Estimated by a model fitted to DFT

ScPt3(100) (Pm-3m)/SrF2(110) (Fm-3m) junction
functional: ML-predicted r2SCAN+rVV10
remark: this method failed a lab check: work of separation
work of interfacial separation: 1.1 J m-2

Cu2O(110) (Pn-3m)/NbFeSb(110) (F-43m) junction
functional: ML-predicted r2SCAN+rVV10
work of interfacial separation: 2.3 J m-2

I41/amd TiO2(101) on P2/c InNbO4(110)
functional: ML-predicted r2SCAN+rVV10
work of interfacial separation: 1.2 J m-2

Pt(110) (Fm-3m)/TiCoSb(110) (F-43m) junction
functional: ML-predicted r2SCAN+rVV10
remark: this method failed a lab check: work of separation
work of interfacial separation: 4.2 J m-2

W5Si3(110) (I4/mcm)/BN(0001) (P63/mmc) junction
functional: ML-predicted r2SCAN+rVV10
remark: this method failed a lab check: work of separation
work of interfacial separation: 0.5 J m-2

Ce(111) coating on Ta-terminated tungsten carbide-type TaN(10−11)
functional: ML-predicted r2SCAN+rVV10
remark: this method has passed no lab check, and failed one on pairs that react
work of separation (WoS): 3.3 J m-2

P63/mmc Pm(0001) on Pmn21 Ag3PS4(010)
functional: ML-predicted r2SCAN+rVV10
remark: this method failed a lab check: work of separation
work of interfacial separation: 2.7 J m-2

Au(100) (Fm-3m)/NaTlO2(10-14) (R-3m) junction
functional: ML-predicted r2SCAN+rVV10
remark: this method failed a lab check: work of separation
work of interfacial separation: 0.9 J m-2

YRh2(110) (Fd-3m)/Rh2O3(001) (Pbcn) junction
functional: ML-predicted r2SCAN+rVV10
remark: this method failed a lab check: work of separation
work of interfacial separation: 4.6 J m-2

SrMg(110) (Pm-3m)/CuAl(001) (C2/m) junction
functional: ML-predicted r2SCAN+rVV10
work of interfacial separation: 2.3 J m-2

TmAu(110) (Pm-3m)/ScB2(10-11) (P6/mmm) junction
functional: ML-predicted r2SCAN+rVV10
work of interfacial separation: 2.5 J m-2

R-3m NaScO2(10-11) on P4mm PbTiO3(100)
functional: ML-predicted r2SCAN+rVV10
work of interfacial separation: 1.3 J m-2

ThTe(110) (Pm-3m)/YSF(10-10) (P63/mmc) junction
functional: ML-predicted r2SCAN+rVV10
remark: this method failed a lab check: work of separation
work of interfacial separation: 1.3 J m-2

Pm-3m SmRh(110) on R-3m Ca2AsI(10-14)
functional: ML-predicted r2SCAN+rVV10
remark: this method failed a lab check: work of separation
work of interfacial separation: 1.1 J m-2

C2/m Ni3Sn4(001) on Pm-3m ThRh3(111)
functional: ML-predicted r2SCAN+rVV10
work of interfacial separation: 3 J m-2